Machine-learning estimates, not calculations

Compound, Space group, System, Method, Remark, Result
2H-WS2, -, Ca on W's site next to interstitial Li, ML-estimated HSE06, -, binding energy (positive if they attract) (between neutral defects) 2.01 eV
rock-salt TiN, -, Ag on N moving with a neighbouring V_N, ML-estimated r2SCAN, -, migration energy 3.45 eV
monoclinic Ga2O3, -, nearest-neighbor pair of Si on the Ga site and Cd in place of one Ga atom, surrogate HSE06, -, fixed-charge binding energy (q = +1) 0.29 eV
antiferrodistortive SrTiO3, -, Al on Ti's site next to interstitial Li, ML-estimated HSE06, shallow levels aren't counted, ε(+1/0) referenced to the valence band edge 0.43 eV
CaF2, Fm-3m, "N_int with charge +3, fluorite-type", ML-predicted r2SCAN, -, long-range migration barrier 0.91 eV
diamond cubic Si, Fd-3m, Sb on the Si site paired with a Fe interstitial, ML-HSE06, -, energy gain upon Sb_Si(+1) + Fe_i(0) → Sb_Si–Fe_i(+1) 0 eV
monoclinic HfO2, P21/c, V_O defect directly beside N at an interstitial site, ML-predicted HSE06, -, defect-pair binding energy for v_O(+2) + N_i(-1) → v_O–N_i(+1) 2.39 eV
α-Al2O3, -, Be_Al-Sc_Al pair, ML-estimated HSE06, -, pair binding energy (Be_Al(+2) + Sc_Al(0) → Be_Al–Sc_Al(+2)) 0.36 eV